Calculated results with some random noise added

At the approximate HSE06 level, a complex of Si at a Hf site and a Hf vacancy in m-HfO2 (remark: Si_Hf–v_Hf can rearrange into a lower defect) shows an energy gain upon Si_Hf(0) + v_Hf(-3) → Si_Hf–v_Hf(-3) of 2.31 eV.